Estimates, from a fitted model

# ML-estimated stiffness coefficient C33 [GPa]
F2 = 11.0
germanium(II) oxide = 58
Zn0.4Sr0.6H2O2 = 73
Ba3H6Cl4O20 = 55
Rb7Al2PF18 = 50.1
Yb3Ga10Ni29Si4 = 256
Ca2PtO4 = 249
N2Rh = 608
Cs3Ba3TbH3F9 = 49.1
Al3Ga = 119
Nd7Ta3Te2S16 = 110
ScSi2Rh2 = 299
Cs3FeCl5 = 26.7
Pt3O = 315
Zr0.98Hf0.02 = 160
aluminum orthovanadate = 206
Zr0.9Yb0.1O1.9434 = 276
CdAgMn2 = 112
Ga2Mo = 291
Si2H = 50
Mg0.035Zr0.035Al0.7905In0.1395N = 318
CaP2 = 99
ErNi2Cu2C = 241
C2S = 24.5